| Formula | Method | Remark | Result |
|---|---|---|---|
| Fe(110) on YF3(010) (β-YF3 structure) | ML-r²SCAN+rVV10 with HSE06 band edges | - | n-type Schottky barrier height 3.59 eV |
| Ga<sub>0.875</sub>In<sub>0.125</sub>As–GaSb heterointerface, coherently strained to (001)-oriented In<sub>0.25</sub>Al<sub>0.75</sub>As | ML-HSE06 + spin-orbit coupling | this method failed a lab check | band offset CBM(second layer) − CBM(first layer) 0.57 eV |